# Machine-learning estimates (not first-principles results)

Within ML-r2SCAN, a (-112)-oriented surface of C<sub>9</sub>H<sub>9</sub>ClN<sub>4</sub>O (P-1, No. 2) is found to have a surface energy per unit area of 0.1 J/m^2.
A (201)-oriented surface of indium oxide (InO) (P4<sub>2</sub>/mmc, No. 131) was studied in ML-r2SCAN, where its surface energy per unit area equals 0.7 J/m^2.
A (001)-oriented surface of neptunium palladium antimonide (Np<sub>5</sub>Pd<sub>2</sub>Sb) (I4/mcm, No. 140) was studied in ML-r2SCAN, where its surface energy per unit area equals 1.0 J/m^2.
Within ML-r2SCAN, a (-111)-oriented surface of La<sub>4</sub>Au<sub>4</sub>O<sub>11</sub>(OH) (P1, No. 1) is found to have a surface energy per unit area of 0.8 J/m^2.
The (01-15) surface of Sc2Zn17 (R-3m) was studied in ML-r2SCAN, where its surface energy per unit area equals 1.2 J/m^2.
A (210)-oriented surface of hafnium iridium antimonide (Hf<sub>5</sub>IrSb<sub>2</sub>) (I4/mcm, No. 140) was studied in ML-r2SCAN, where its surface energy per unit area equals 1.5 J/m^2.
A (100)-oriented surface of Rb<sub>4</sub>Sn<sub>2</sub>Te<sub>7</sub>S (Pnma, No. 62) was studied in ML-r2SCAN, where its surface energy per unit area equals 0.2 J/m^2.
The (0001) surface of CaTiMnNiSi2 (P31m) was studied in ML-r2SCAN+rVV10, where its surface energy per unit area equals 1.4 J/m^2.
Within ML-r2SCAN, a (112)-oriented surface of ZrCo<sub>5</sub>Ga<sub>2</sub> intermetallic (P4/mmm, No. 123) is found to have a surface energy per unit area of 1.9 J/m^2.
Within ML-r2SCAN, a (221)-oriented surface of manganese scandium nitride (Mn<sub>3</sub>ScN<sub>4</sub>) (Pm-3m, No. 221) is found to have a surface energy per unit area of 1.5 J/m^2.
A (010)-oriented surface of cesium dysprosium magnesium telluride (CsDyMgTe<sub>3</sub>) (Cmcm, No. 63) was studied in ML-r2SCAN+rVV10, where its surface energy per unit area equals 0.3 J/m^2.
Within ML-r2SCAN+rVV10, a (10-2)-oriented surface of NaAgC<sub>6</sub>H<sub>3</sub>F<sub>5</sub> (P2<sub>1</sub>, No. 4) is found to have a surface energy per unit area of 0.2 J/m^2.
Within ML-r2SCAN, a (110)-oriented surface of lanthanum copper carbide (La<sub>3</sub>CuC<sub>3</sub>) (P4/mmm, No. 123) is found to have a surface energy per unit area of 0.8 J/m^2.
Within ML-r2SCAN+U, a (001)-oriented surface of lutetium chromium oxide (LuCrO<sub>3</sub>) (Pnma, No. 62) is found to have a surface energy per unit area of 1.9 J/m^2.
Within ML-r2SCAN, a Pd<sub>2</sub>PrZn<sub>4</sub>(110) slab (P4<sub>2</sub>/mnm) is found to have a surface energy per unit area of 1.2 J/m^2.
Within ML-r2SCAN, a (10-12)-oriented surface of Ti<sub>2</sub>GeC (P6<sub>3</sub>/mmc, No. 194) is found to have a surface energy per unit area of 2.2 J/m^2.
Within ML-r2SCAN+U, a (11-4)-oriented surface of ZnSiS<sub>3</sub> (P2<sub>1</sub>/c, No. 14) is found to have a surface energy per unit area of 0.3 J/m^2.
The (40-3) surface of Sr3Au2Zn4 (C2/m) was studied in ML-r2SCAN, where its surface energy per unit area equals 0.7 J/m^2.
Within ML-r2SCAN, a (01-15)-oriented surface of ordered Ba<sub>0.5</sub>Ca<sub>0.5</sub>O (R-3m, No. 166) is found to have a surface energy per unit area of 0.5 J/m^2.
A (0001)-oriented surface of gallium germanide (GaGe<sub>2</sub>) (P-3m1, No. 164) was studied in ML-r2SCAN, where its surface energy per unit area equals 0.5 J/m^2.
Within ML-r2SCAN, a (10-1)-oriented surface of Ca<sub>2</sub>MgSbO<sub>6</sub> (P2<sub>1</sub>/c, No. 14) is found to have a surface energy per unit area of 1.0 J/m^2.
A (100)-oriented surface of calcium gold phosphide (Ca<sub>8</sub>AuP<sub>5</sub>) (I-4, No. 82) was studied in ML-r2SCAN, where its surface energy per unit area equals 0.8 J/m^2.
A (10-1)-oriented surface of BiMnO(PO<sub>4</sub>) (P2<sub>1</sub>/c, No. 14) was studied in ML-r2SCAN+U, where its surface energy per unit area equals 0.7 J/m^2.
A (110)-oriented surface of niobium lithium oxide (NbLiO<sub>3</sub>) (C2/c, No. 15) was studied in ML-r2SCAN+U, where its surface energy per unit area equals 0.6 J/m^2.